Cs2ZrSe3 in C2/m; ML-r²SCAN; frequency of the highest polar LO mode: 267 cm-1